Estimates for ideal, clean interfaces

Crystal	Theory	Remark	Work of separation [J/m²]
orthorhombic tin sesquisulfide (101) deposited on cubic ceria (110)	surrogate r2SCAN+rVV10	-	0.66
P-AuBr (001) deposited on hexagonal boron nitride (0001)	surrogate r2SCAN+rVV10	-	0.24
δ-Ni2Si (101) deposited on β-PbF2 (111)	surrogate r2SCAN+rVV10	this method failed a lab check: work of separation	0.98
fcc thorium (100) deposited on orthorhombic ditungsten carbide (111)	surrogate r2SCAN+rVV10	-	3.88
cubic rubidium sulfide (110) deposited on hexagonal calcium monophosphide (10-10)	surrogate r2SCAN+rVV10	-	1.03
cubic praseodymium hexaboride (111) deposited on antifluorite potassium telluride (111)	surrogate r2SCAN+rVV10	this method failed a lab check: work of separation	0.57
Pm-3m CoGa(110) on Fm-3m GeTe(111)	surrogate r2SCAN+rVV10	this method failed a lab check: work of separation	1.49
P63/mmc Pt2Si3(0001) on Fm-3m Na2S(111)	surrogate r2SCAN+rVV10	this method failed a lab check: work of separation	0.7
Fm-3m NaH(100) on I41/a SrZnF4(001)	surrogate r2SCAN+rVV10	-	0.48
lanthanum (111)/Zr-terminated orthorhombic perovskite-structured strontium zirconate (010) interface	surrogate r2SCAN+rVV10	this method failed a lab check: a work of adhesion's change between two substrates	1.85
cubic CoGa (110) deposited on fcc cobalt (111)	surrogate r2SCAN+rVV10	-	3.88
I41/amd YSi2(101) on P-3m1 SrMg2As2(0001)	surrogate r2SCAN+rVV10	this method failed a lab check: work of separation	1.13
K(110) on B-ended ReB2(0001) (rhenium diboride structure)	surrogate r2SCAN+rVV10	this method has passed no lab check, and failed one on pairs that react	1.32
tetragonal bismuth oxyiodide (001) deposited on orthorhombic barium zinc fluoride (110)	surrogate r2SCAN+rVV10	-	0.21
Pnma NdBO3(100) on Fm-3m SrO(100)	surrogate r2SCAN+rVV10	-	0.81
rhombohedral boron (10-11) deposited on trigonal magnesium chloride (0001)	surrogate r2SCAN+rVV10	-	0.28
cubic YMg (111) deposited on trigonal hafnium ditelluride (0001)	surrogate r2SCAN+rVV10	-	1.46
Pm-3m Ca3BiN(110) on Fm-3m Rb2TeCl6(110)	surrogate r2SCAN+rVV10	-	1.18
Fm-3m Pt(111) on Pmn21 Cu2HgSiS4(010)	surrogate r2SCAN+rVV10	this method failed a lab check: work of separation	1.51
bcc molybdenum (110) deposited on hexagonal Nb5N6 (0001)	surrogate r2SCAN+rVV10	-	2.34
1T'-MoTe2 (001) deposited on tetragonal lanthanum oxytelluride (101)	surrogate r2SCAN+rVV10	this method failed a lab check: work of separation	0.46
rhombohedral KYS2 (0001) deposited on rhombohedral NaErS2 (0001)	surrogate r2SCAN+rVV10	-	1.38
cubic neodymium monoselenide (100) deposited on cubic MgRh2O4 (100)	surrogate r2SCAN+rVV10	this method failed a lab check: work of separation	3.97
CuZn(110) on RuB2(110) (ruthenium diboride structure)	surrogate r2SCAN+rVV10	this method has passed no lab check, and failed one on pairs that react	3
cubic Ni3Ge (111) deposited on cubic strontium chloride (111)	surrogate r2SCAN+rVV10	this method failed a lab check: work of separation	0.55
fcc gold (111) deposited on α-Cr2O3 (0001)	surrogate r2SCAN+rVV10	this method failed a lab check: work of separation	1.08
hexagonal YCu5 (10-10) deposited on antifluorite potassium sulfide (110)	surrogate r2SCAN+rVV10	this method failed a lab check: work of separation	0.82
rhombohedral SrSn2As2 (0001) deposited on fcc lead (111)	surrogate r2SCAN+rVV10	-	0.62
Pn-3m Ag2O(110) on P4/mmm K2PdCl4(001)	surrogate r2SCAN+rVV10	-	0.84
zinc (0001)/orthorhombic perovskite-structured sodium tantalate (120) interface	surrogate r2SCAN+rVV10	this method failed a lab check: a work of adhesion's change between two substrates	0.4
hexagonal Nb2AlC (0001) deposited on cubic LaRu2 (100)	surrogate r2SCAN+rVV10	-	4.19
silica (101) (P41212) deposited on orthorhombic distrontium silicide (001)	surrogate r2SCAN+rVV10	-	2.86